Surrogate-model predictions

ML-r2SCAN predicts that interstitial Lu diffusion in InP in F-43m (zinc-blende, charge +3) has a long-range migration barrier of 1.69 eV.
estimated HSE06 predicts that Ge on Zn's site next to In on Zn's site in wurtzite ZnO in P63mc (remark: shallow levels aren't counted) has a transition level above valence band (+2/+1) of 1.98 eV.
ML-estimated HSE06 predicts that C replacing a Hf atom next to substitutional N on the O sublattice in HfZrO4 in Pc (an ordered alloy) (remark: shallow levels aren't counted) has a thermodynamic charge transition level (+5/+4) from the valence band of 1.4 eV.
estimated HSE06 gives the nearest-neighbour configuration of a single Te atom replacing N and C at a site normally held by N in β-Si3N4 a complex binding energy with E_F at mid-gap of 0.88 eV.
estimated HSE06 gives sulfur on the arsenic site paired with a lithium atom at an interstitial site in cubic GaAs (remark: shallow levels aren't counted) a (+2/0) level measured from the valence band maximum of 1.14 eV.
ML-predicted r2SCAN gives Nb hopping via vacancies in Ga2O3 in C2/m (β-phase, on Ga's site, paired with a vacancy of Ga, charge -1) a migration barrier of 2.37 eV.
estimated HSE06 gives a C atom occupying a Hf site next to Lu substituting for Hf in HfO2 in Pca21 a Fermi-level-dependent binding energy at the conduction band's bottom of -0.3 eV.
ML-predicted HSE06 gives Mn on Al's site next to Y on Al's site in α-Al2O3 a defect-pair binding energy for Mn_Al(+2) + Y_Al(0) → Mn_Al–Y_Al(+2) of 0.27 eV.
ML-predicted r2SCAN gives vacancy-mediated Fe_Ge (V_Ge partner) [+3] in germanium a migration enthalpy of 1.08 eV.
ML-estimated HSE06 predicts that the Na_Ga-Y_Ga pair in zinc-blende GaSb (remark: shallow levels aren't counted) has an energy of the 0/-1 transition below the conduction band bottom of 0.64 eV.
ML-HSE06 gives an indium atom occupying a boron site next to phosphorus substituting for boron in hexagonal BN a binding energy with pair and constituents neutral of 0.87 eV.
ML-estimated HSE06 gives Cl on O's site next to Li on Mg's site in rock-salt MgO a reaction energy gain for Cl_O(+1) + Li_Mg(0) → Cl_O–Li_Mg(+1) of 0.75 eV.
surrogate HSE06 predicts that an interstitial Fe atom next to an extra H atom between lattice sites in 4H-SiC (remark: shallow levels aren't counted) has a transition level above valence band (+2/+1) of 0.84 eV.
surrogate HSE06 hybrid DFT gives a substitutional zinc impurity at the tin site next to interstitial vanadium in rutile O2Sn a pairing energy (positive = bound) for neutral pair from neutral constituents of 5.89 eV.
ML-HSE06 predicts that a hafnium atom occupying an aluminum site beside iron at an aluminum site in wurtzite AlN in P63mc has a binding energy for Fe_Al(0) + Hf_Al(+1) → Fe_Al–Hf_Al(+1) of 0.09 eV.
surrogate HSE06 predicts that a single Mo atom replacing Si next to an extra Co atom between lattice sites in Si2N2O in Cmc21 has a complex binding energy, Mo_Si(-1) + Co_i(+1) → Mo_Si–Co_i(0) of 1.77 eV.
estimated HSE06 gives Cu on Ge's site next to Zr on Ge's site in rutile GeO2 a binding energy (positive if they attract) (between neutral defects) of 0.27 eV.
ML-estimated HSE06 predicts that magnesium substituting for gallium paired with tungsten in place of one gallium atom in wurtzite GaN (remark: shallow levels aren't counted) has a ε(+2/+1) − E_V of 1.64 eV.
ML-predicted HSE06 predicts that an extra Li atom between lattice sites with the Fe_W substitutional defect as its nearest neighbour in 2H-WSe2 has a binding energy for Fe_W(-2) + Li_i(+1) → Fe_W–Li_i(-1) of 0.93 eV.
estimated HSE06 predicts that K on Zn's site next to interstitial F in InGaZnO4 in P2/m (an ordered alloy) (remark: shallow levels aren't counted) has a transition level below conduction band (-1/-2) of 1.58 eV.
surrogate HSE06 gives an interstitial Na atom paired with the Na interstitial at nearest-neighbour distance in α-quartz SiO2 (remark: shallow levels aren't counted) a transition level above valence band (+2/0) of 5.13 eV.
ML-estimated r2SCAN predicts that diffusing Se interstitials [-2] in SiGe, ordered as zinc blende (the real alloy is random) has a migration barrier of 1.35 eV.
ML-estimated r2SCAN predicts that Zr atom at an interstitial site, q = +2 in BeO (wurtzite) has a migration barrier of 1.96 eV.
ML-predicted HSE06 gives the 1NN complex of substitutional In on the Zn site with a single P atom replacing Zn in sphalerite ZnSe a Fermi-level-dependent binding energy at mid-gap of -0.16 eV.
ML-estimated HSE06 predicts that the 1NN complex of Zr substituting for Ti with interstitial N in tetragonal SrTiO3 in I4/mcm (remark: shallow levels aren't counted) has a 0/-1 ionization level above the VBM of 2.16 eV.
ML-predicted r2SCAN predicts that Ca_Sc with a neighbouring V_Sc in charge state -4 in Sc2O3 in Ia-3 (bixbyite) has a hopping barrier for long-range diffusion of 2.59 eV.
ML-predicted HSE06 predicts that Cr(i) [0] in monoclinic ZrO2 has a hopping barrier for long-range diffusion of 2.46 eV.
ML-estimated HSE predicts that vanadium at an interstitial site paired with substitutional Sn in diamond (carbon) has a binding energy (positive means attraction) for Sn$_{C}$ (q = 0) + vanadium$_{i}$ (q = 0) ⇌ (Sn$_{C}$-vanadium$_{i}$) (q = 0) of 1.42 eV.
surrogate HSE06 predicts that C_O + V_O complex, q = +2 in SnO in P4/nmm (tetragonal) has a migration barrier of 1.45 eV.
surrogate HSE06 gives substitutional beryllium on the lanthanum sublattice next to substitutional tantalum on the aluminum sublattice in rhombohedral LaAlO3 (remark: shallow levels aren't counted) a transition level above valence band (+2/+1) of 0.38 eV.
surrogate HSE06 predicts that Si substituting for Ti with one Ni atom in place of a host Ti atom as its nearest neighbour in anatase TiO2 has an association energy for Ni_Ti(-2) + Si_Ti(0) → Ni_Ti–Si_Ti(-2) of 0.21 eV.
ML-predicted HSE06 predicts that a nearest-neighbor pair of Sc at a Mo site and Nb in place of one Mo atom in bulk 2H-MoS2 (remark: shallow levels aren't counted) has a depth of the -2/-3 level below the CBM of 0.42 eV.